{"compound": "CdZnO (25% Cd)–AlGaN (25% Al) heterointerface on a (10−10) Al0.375Ga0.625N substrate", "method": "ML-HSE06 + SOC", "remark": "this method failed a lab check", "valence-band offset (Cd0.25Zn0.75O minus Al0.25Ga0.75N) [eV]": 0.40}
{"compound": "InGaN (6.25% In)–AlGaN (87.5% Al) heterointerface on a (10−10) GaN substrate", "method": "ML-HSE06 + SOC", "remark": "this method failed a lab check", "valence-band offset (In0.0625Ga0.9375N minus Al0.875Ga0.125N) [eV]": 0.58}